Predictions of a model fitted to DFT:

Compound	Space group	Functional	ΔH$_f$ [eV/atom]
MnCu$_2$H$_2$RhN$_3$Cl$_2$	Imma, no. 74	ML-r²SCAN	-0.38